HgBeTe2 (space group I-42d), Pt on Hg's site / ML-r2SCAN+rVV10 with HSE06 band edges (remark: further charges may be stable) / ε(-/0) − E$_v$: 0.8 eV
W$_7$MoSe$_{16}$ (tungsten molybdenum selenide) (space group P-6m2, No. 187), Fe on the W site / ML-r2SCAN+rVV10 with HSE06 band edges (remark: further charges may be stable) / ε(-/0) − E$_v$: 0.8 eV
Si$_4$Se$_3$S (space group Pmn2$_1$, No. 31), vacancy on the Se sublattice / ML-HSE06 (remark: further charges may be stable) / ε(-/0) − E$_v$: 0.4 eV
Ga2Se3 (space group Cc), N on Se's site / ML-r2SCAN with HSE06 band edges (remark: further charges may be stable) / ε(-/0) − E$_v$: 0.3 eV
CdAl$_2$Te$_4$ (cadmium aluminum telluride) (space group I-4, No. 82), Y on the Cd site / ML-r2SCAN+rVV10 with HSE06 band edges (remark: further charges may be stable) / ε(-/0) − E$_v$: 2.3 eV
Sr2GaNbO6 (space group I4/m), Li on Sr's site / ML-r2SCAN with HSE06 band edges (remark: further charges may be stable) / ε(-/0) − E$_v$: 0.7 eV
MgBeGe$_2$As$_4$ (space group I-4, No. 82), S on the As site / ML-HSE06 (remark: further charges may be stable) / ε(-/0) − E$_v$: 1.0 eV
Mg2SnSiP4 (space group I-4), Sb on Sn's site / ML-r2SCAN with HSE06 band edges (remark: further charges may be stable) / ε(-/0) − E$_v$: 2.1 eV
Ca$_2$HgAs$_2$ (calcium mercury arsenide) (space group Cmc2$_1$, No. 36), interstitial H / ML-r2SCAN with HSE06 band edges (remark: further charges may be stable) / ε(-/0) − E$_v$: 0.7 eV
ScPSe$_3$S (space group P-1, No. 2), vanadium on the Sc site / ML-DD-RSH-CAM (remark: further charges may be stable) / ε(-/0) − E$_v$: 1.3 eV
trirutile Ta$_2$ZnO$_6$, Bi on the O site / ML-HSE06 (remark: further charges may be stable) / ε(-/0) − E$_v$: 3.2 eV
ScSb$_3$Te$_6$ (space group R-3m, No. 166), Mg on the Sc site / ML-r2SCAN+rVV10 with HSE06 band edges (remark: further charges may be stable) / ε(-/0) − E$_v$: 0.0 eV
CdAl4P4Se (space group R3m), P vacancy / ML-r2SCAN with HSE06 band edges (remark: further charges may be stable) / ε(-/0) − E$_v$: 1.7 eV
CaAgSb (calcium silver antimonide) (space group Pnma, No. 62), Si on the Sb site / ML-HSE06 (remark: further charges may be stable) / ε(-/0) − E$_v$: 0.0 eV
SnCdCu$_2$Se$_2$S$_2$ (space group Fmm2, No. 42), Li on the Cd site / ML-HSE06 (remark: further charges may be stable) / ε(-/0) − E$_v$: 0.0 eV
In$_6$Cs$_2$Sb$_3$Te$_6$Se$_8$ (space group Pm, No. 6), vacancy on the Te sublattice / ML-HSE06 (remark: further charges may be stable) / ε(-/0) − E$_v$: 0.8 eV
Cu2CdSiTe2S2 (space group Fmm2), N on S's site / ML-HSE06 (remark: further charges may be stable) / ε(-/0) − E$_v$: 0.1 eV
Ga$_3$AlP$_4$ (gallium aluminum phosphide) (space group P-43m, No. 215), Mg on the Ga site / ML-r2SCAN with HSE06 band edges (remark: further charges may be stable) / ε(-/0) − E$_v$: 0.1 eV
Ba$_2$SF$_2$ (space group I4/mmm, No. 139), antisite F on the S sublattice / ML-r2SCAN with HSE06 band edges (remark: further charges may be stable) / ε(-/0) − E$_v$: 3.7 eV
K$_3$NbSe$_4$ (potassium niobium selenide) (space group Pnma, No. 62), As on the Se site / ML-HSE06 (remark: further charges may be stable) / ε(-/0) − E$_v$: 1.3 eV
Eu3ScO6 (space group Ia-3), Mg on Eu's site / ML-r2SCAN with HSE06 band edges (remark: further charges may be stable) / ε(-/0) − E$_v$: 1.1 eV
InSiTe$_3$ (space group P-31m, No. 162), N on the Te site / ML-r2SCAN+rVV10 with HSE06 band edges (remark: further charges may be stable) / ε(-/0) − E$_v$: 0.1 eV
GeTe$_3$O$_8$ (space group Ia-3, No. 206), Sb on the Te site / ML-r2SCAN with HSE06 band edges (remark: further charges may be stable) / ε(-/0) − E$_v$: 1.7 eV
Tb3CuSnS7 (space group P63), Mg on Tb's site / ML-HSE06 (remark: further charges may be stable; 4f levels left out) / ε(-/0) − E$_v$: 0.5 eV